monoclinic Hf<sub>4</sub>Zr<sub>2</sub>Sn<sub>3</sub>Ge<sub>9</sub> (P2/c)
functional: ML-r2SCAN
estimated band gap: 0.0 eV

rhombohedral YLa<sub>3</sub>C<sub>3</sub> (R3c)
functional: ML-r2SCAN
estimated band gap: 0.6 eV

Rb2Pu2HfF14 (C2/c)
functional: ML-r²SCAN+U
estimated band gap: 2.4 eV

trigonal Sr<sub>2</sub>Sc<sub>2</sub>O<sub>4</sub>(CO<sub>3</sub>) (P-3m1)
functional: ML-r2SCAN
estimated band gap: 3.8 eV